Properties predicted by machine learning for known or invented materials:

1. PrGaFeTe₂Se₂ (P1): ML-r2SCAN+rVV10 rigidity modulus 21 GPa
2. NaTlB2Br8 (R-3): ML-r2SCAN+rVV10 effective mass of electrons 1.6 m₀
3. P21/c TaON(111) on R-3m Bi2Te3(0001): ML-r2SCAN+rVV10 (remark: this method failed a lab check) ideal work of separation (W_sep) 0.3 J m⁻²
4. non-crystalline TeO₂-WO₃-HfO₂ (22 mol% WO₃ and 12 mol% HfO₂, balance TeO₂): ML-r2SCAN (remark: a learned potential made the glass) static k value 21
5. Rb₂Lu₆Ag₂WO₁₄ (Pnma): ML-r2SCAN and r2SCAN+rVV10 static k value 15
6. ScMoN₂ (R-3m): ML-HSE06 estimated band gap 0.1 eV
7. FeIrAl₂ (Fm-3m): ML-r2SCAN bare plasma frequency ωpl 4.1 eV
8. HfAl₃Si (Cm), neutral hafnium vacancy defect, Hf-rich: ML-r2SCAN defect formation enthalpy ΔHf 2.8 eV
9. Sr₄Y₂In₂Se₅S₅ (Cm): ML-r2SCAN hole mass 1.0 m₀
10. non-crystalline Si₀.₇₅Zr₀.₂₅OxNy (N/(N+O) = 0.29): ML-r2SCAN+rVV10 (remark: a learned potential made the glass) material density 3.3 g/cm³
11. InTiIr (Imma), (211) surface: ML-r2SCAN F adsorption energy (r2SCAN) -2.1 eV
12. LiCd₂InSe₄ (Pmn2₁): ML-r2SCAN rigidity modulus 14 GPa